Please note that all values here are machine-learned estimates of the indicated method's results, not actual calculations or measurements. Some random noise has been added.

Q: What is the ML-estimated r2SCAN+rVV10 relaxed adhesion energy (work per area to split the interface, minimized over which surface keeps the impurity) for a layer of Ag(111) on a substrate of B-type pentoxide-type Nb2O5(111) with a sheet density of 3.0e14 O atoms per cm² sandwiched between them (remark: this method failed a lab check: a work of adhesion's change between two substrates)? A: 1.2 J/m².
Using ML-estimated r2SCAN+rVV10, we find that the relaxed separation work for Sn(100) bonded to β-silicon nitride-type Si3N4(0001) with 8.7 C atoms per square nanometre in between (remark: this method failed its lab check) is 0.4 J/m².
For a film of Pb(001) on MnP-type NiSi(111) with F at an areal density of 4.4 nm^-2 at the interface (remark: not checked against measurements), we find the ML-estimated r2SCAN relaxed work of adhesion to be 0.8 J/m².
Estimated work of separation (relaxed, with the impurity staying on whichever surface gives the lower energy) for an overlayer of Cu3Au(111) on VB(101) (CrB structure) with Cr at 3.0 atoms per nm² at the buried interface (remark: not checked against measurements) (ML-estimated r2SCAN): 3.4 J/m2.
With ML-estimated r2SCAN, the relaxed work of adhesion for the Ru(0001)/spinel-type MgGa2O4(001) interface with Cr at a coverage of 0.62 ML (remark: not checked against measurements) is about 1.9 J/m².
Our ML-estimated r2SCAN estimate of the relaxed film-substrate work of separation for Pb(111) in contact with AlPO4(10-12) (berlinite structure) across an interface containing 9.6 B atoms per square nanometre (remark: not checked against measurements) is about 0.1 J/m².
Using ML-estimated r2SCAN, we find that the separation energy per unit area (after relaxation, impurity kept on the side that minimizes the energy) for TiN(001) in contact with La-ended X1 oxyorthosilicate-type La2SiO5(010) across an interface containing H at 13.7 atoms per nm² (remark: not checked against measurements) is 0.4 J/m2.
Note on an overlayer of Ba(110) on rock salt-type MgO(001) with 0.50 ML of S at the buried interface (remark: this method failed a lab check: a work of adhesion's change between two substrates): relaxed interfacial work of separation with ML-estimated r2SCAN+rVV10 is 0.4 J/m2.
The ML-estimated r2SCAN work of separation for Ti(0001) in contact with ZnF2(100) (rutile structure) across an interface containing 0.60 ML of Cl (remark: not checked against measurements) is about 0.64 J/m2.
As for RuAl(110) deposited over 2.4 atoms of N per square nanometre on fluorite-type CaF2(110) (remark: not checked against measurements), the separation energy per unit area (after relaxation, impurity kept on the side that minimizes the energy) with ML-estimated r2SCAN comes out at 0.5 J/m2.
The ML-estimated r2SCAN+rVV10 functional places the interfacial work of separation (both surfaces relaxed, impurity retained by the one that binds it more strongly) for an interface holding 12.8 Al atoms per square nanometre between TiAl(101) and rock salt-type LiCl(110) (remark: this method failed a lab check: a work of adhesion's change between two substrates) at 0.5 J/m2.
The ML-estimated r2SCAN result for the work of separation of the Al3Sc(111)-on-IrO2(110) (rutile structure) interface carrying F at 3.3 atoms per nm² (remark: not checked against measurements) is about 3.2 J/m².
The short answer is that the ML-estimated r2SCAN+rVV10 work of separation after relaxation for Ru(0001) on rhombohedral perovskite-type LaAlO3(10-10) with 5.0 atoms/nm² of C where the two meet (remark: this method failed a lab check: a work of adhesion's change between two substrates) is about 1.4 J/m2.
[ML-estimated r2SCAN] The relaxed interfacial work of separation for Hf-ended aluminium diboride-type HfB2(0001) coated with Pb(111), with 3/4 ML of Ti at the boundary (remark: not checked against measurements) is about 2.69 J/m².
